According to ML-r2SCAN+rVV10, LiYSc$_2$Te$_2$Se$_3$(20-1) surface (space group P2$_1$) has an E$_{surf}$ of 0.55 J/m^2.